Machine-learning estimates, not calculations

θ-Al2O3, interstitial Be next to interstitial Cr by ML-estimated HSE06 (remark: shallow levels aren't counted) -> (+5/+4) level measured from the valence band maximum 0.44 eV
zinc-blende CdTe, Zr(i) in the +3 charge state by estimated HSE06 -> diffusion barrier 1.42 eV
InGaZnO4 [P2/m], 1NN complex of the O_i defect with a vacant In site, an ordered alloy by ML-predicted HSE06 -> binding energy of the pair in charge state +1 2.28 eV
anatase TiO2, lanthanum atom occupying a titanium site beside aluminum replacing a titanium atom by ML-estimated HSE06 -> neutral binding energy 0.93 eV
hexagonal La2O3 [P-3m1], H_i interstitial beside a P_O substitution by estimated HSE06 -> binding energy (positive if they attract) (P_O(+5) + H_i(+1) → P_O–H_i(+6)) -0.3 eV
tetragonal SnO, I on O's site next to interstitial Co by ML-predicted HSE06 -> binding energy (positive if they attract) (between neutral defects) -0.21 eV
wurtzite AlN, 1NN complex of Si occupying one N site with S substituting for N by estimated HSE06 -> association energy for S_N(+1) + Si_N(+2) → S_N–Si_N(+3) -0.5 eV
monoclinic HfO2, one N atom in an interstitial position and As occupying one Hf site on neighbouring sites by ML-HSE06 (remark: shallow levels aren't counted) -> ε(0/-2) referenced to the valence band edge 3.44 eV
HfZrO4 [Pc], Al migration by the interstitial mechanism, ordered ferroelectric, charge +1 by ML-predicted r2SCAN -> energy barrier for diffusion (excluding formation) 1.98 eV
SiGe, ordered as zinc blende (the real alloy is random), Zn on Si's site next to interstitial Cu by ML-HSE06 (remark: shallow levels aren't counted) -> ε(0/-1) − E_V 0.13 eV
zinc-blende GaAs, Ba at a site normally held by Ga and a single Te atom replacing As on neighbouring sites by estimated HSE06 -> binding energy in the neutral charge state 1.48 eV
zincite (ZnO), In replacing a Zn atom paired with a Cu_i interstitial by ML-estimated HSE06 -> energy lowering upon pairing, In_Zn(+1) + Cu_i(+2) → In_Zn–Cu_i(+3) -1.1 eV
3C-silicon carbide, interstitial vanadium diffusion, net charge 0 by ML-predicted HSE06 -> migration barrier 2.35 eV
rutile SnO2, Se at an O site beside substitutional Li on the Sn sublattice by ML-HSE06 (remark: shallow levels aren't counted) -> +3/+2 ionization level above the VBM 1.2 eV
silicon, F on Si's site next to Ge on Si's site by ML-estimated HSE06 (remark: shallow levels aren't counted) -> +3/+2 charge-state transition energy above the VBM 0.05 eV
diamond, nearest-neighbour configuration of an interstitial F atom and the Te_C substitutional defect by ML-predicted HSE06 -> binding energy (positive if they attract) (Te_C(+2) + F_i(-1) → Te_C–F_i(+1)) 2.61 eV